formula, symmetry, method, εs
SrP6N12H4, Cmce, ML-DFT-r2SCAN, 8.3
Ag2HgGeSe4, I-4, ML-r2SCANh, 14.4
KYTi2O6, Pmc2_1, ML-PBE0, 45.5
PbTiO4, Pca2_1, ML-DFT-r2SCAN, 40.6
Ag2Au3Sc5O10, Cmcm, ML-DFT-r2SCAN, 14.3
CaAgBiF6, P4_2nm, ML-DFT-r2SCAN, 9.1
Ag2BiAlSe4, Pmn21, ML-DFT-r2SCAN, 14.2
Ca2HoNbTe6, C2/c, ML-r2SCANh, 27.6
CdMg2Se3, Cc, ML-r2SCAN and r2SCAN+rVV10, 7.5
CuMg2P2O8, P2_1/c, ML-r2SCAN and HSE06, 5.98
CaGe2Se5, Fmm2, ML-DFT-r2SCAN, 11.1
K2FeH2F8, P2_1/c, ML-r2SCAN+U and HSE06, 5.50
Ba2MgBiSb, Cmc21, ML-r2SCAN and r2SCAN+rVV10, 15.9
Ba8Ti3Nb4O24, P3m1, ML-DFT-r2SCAN, 74
Ba4Ga4SnSe12, P-42_1c, ML-r2SCAN and r2SCAN+rVV10, 11.2
Al72SbO72N23, P3m1, ML-r2SCANh, 8.5
platinum disulfide (PtS2), R-3m, ML-r2SCAN and r2SCAN+rVV10, 12.5
BiO(PO3), Pmmm, ML-r2SCAN and r2SCAN+rVV10, 30.9
MgFeSbO4, P4_122, ML-r2SCAN+U and HSE06, 14.9
Mg2Sc6ZnTe12, Fd-3m, ML-DFT-r2SCAN, 16.3
BaV2O6, C2221, ML-DFT-HSE06, 16.1
Ag2Zn2SiO5, P-1, ML-DFT-r2SCAN, 9.5
sodium copper trifluoride (NaCuF3), P2_1/c, ML-r2SCAN and HSE06, 6.39
Zn2VO4, Imma, ML-HSEsol, 22.2
V4Cd3Ni3O16, P2_1, ML-DFT-r2SCAN, 12.0
In2GeTe, I-42d, ML-r2SCAN and r2SCAN+rVV10, 17.7
K2Ti3Sn3N2O17, Imm2, ML-DFT-r2SCAN, 15.7
LiSi2B, P4_2/nmc, ML-DFT-r2SCAN, 19.6
MgIn2Te2Se2, P1, ML-r2SCAN and r2SCAN+rVV10, 9.8
Sr7In2S6F8, C2/m, ML-DFT-r2SCAN, 13.2
HfO(SeO3), C2/c, ML-r2SCANh, 12.7
BaMgHgS3, Pmn2_1, ML-DFT-r2SCAN, 13.8